Neural-network predictions for known or invented materials (not simulated directly).

We ran ML-r²SCAN on the point defect V_N^0 in orthorhombic Au9PdTa10N8 (space group Pmm2, orthorhombic) (N-rich) and found that its defect formation energy is 2.66 eV.
We ran ML-r2SCAN+rVV10 on the (0001) surface of WClF3 (space group R3m) and found that its surface energy is 0.15 J/m².
We ran ML-r2SCAN+U on triclinic AuBiBaKFr2F12 (space group P1, triclinic) and found that its bulk modulus is 27.6 GPa.
We ran ML-r2SCAN with HSE06 band edges on a TiPdGe/Ga2AsP (001) Schottky contact (remark: this method failed a lab check) and found that its electron barrier is 0.98 eV.